Estimated by a model fitted to DFT

ML-predicted HSE06 gives Si on Zn's site next to interstitial F in crystalline InGaZnO4, with Ga and Zn ordered in rows a neutral complex dissociation energy of 2.92 eV.
estimated HSE06 predicts that the 1NN complex of substitutional Na on the Sn site with the In-on-Sn substitution in litharge-type SnO has a neutral binding energy of 0.14 eV.
ML-predicted HSE06 gives O at a Sb site next to a Li_i interstitial in GaSb-I (remark: shallow levels aren't counted) a +2/0 level, VBM-referenced of 0.06 eV.
ML-estimated r2SCAN gives interstitially diffusing Mg in charge state +2 in SiC (F-43m) (3C) a migration barrier of 2.44 eV.
surrogate HSE06 gives a complex of Si replacing an O atom and a Li interstitial in monoclinic HfO2 (remark: shallow levels aren't counted) a +5/+3 thermodynamic level (from VBM) of 2.49 eV.
ML-predicted HSE06 predicts that an extra Ni atom between lattice sites as a nearest neighbour of interstitial H in monoclinic ZrO2 (remark: shallow levels aren't counted) has an energy of the +3/+2 transition above the valence band top of 2.08 eV.
ML-HSE06 predicts that K substituting for Ge as a nearest neighbour of one S atom in place of a host Ge atom in germanium has a binding energy of the pair in charge state 0 of 2.4 eV.
estimated HSE06 predicts that the 1NN complex of the S_O substitutional defect with substitutional P on the In site in bixbyite In2O3 (Ia-3) has an energy released by the reaction P_In(+2) + S_O(0) → P_In–S_O(+2) of 0.83 eV.
surrogate r2SCAN predicts that interstitial Sc in the +3 charge state in ZnO (wurtzite) has a diffusion barrier of 1.15 eV.
ML-predicted HSE06 gives Al on Si's site next to Cl on N's site in orthorhombic Si2N2O (remark: shallow levels aren't counted) a ε(-1/-3) − E_V of 6.37 eV.
surrogate HSE06 gives a single Ga atom replacing Al and one Fe atom in place of a host Al atom side by side in sapphire (Al2O3) an energy lowering upon pairing, Fe_Al(+2) + Ga_Al(0) → Fe_Al–Ga_Al(+2) of -0.02 eV.
estimated HSE06 gives a complex of Zr substituting for Si and the N_i defect at nearest-neighbour separation in hafnon, HfSiO4 a binding energy, neutral complex from neutral partners of 0.48 eV.
ML-predicted HSE06 gives the Mn_i-N_i complex in HfZrO4 (Pc) (an ordered alloy) (remark: shallow levels aren't counted) a -2/-3 ionization level above the VBM of 5.49 eV.
estimated r2SCAN gives palladium migration by the interstitial mechanism in ZnTe (F-43m) (zinc-blende, charge 0) an energy barrier for diffusion (excluding formation) of 0.4 eV.
estimated HSE06 predicts that one Si atom in place of a host Sr atom next to substitutional Sc on the Sr site in tetragonal SrTiO3 (I4/mcm) has a pair binding energy at total charge +3 of 0.16 eV.
ML-HSE06 predicts that the As_B-Ga_B pair in zinc-blende BAs has an energy lowering upon pairing, As_B(+2) + Ga_B(0) → As_B–Ga_B(+2) of 0 eV.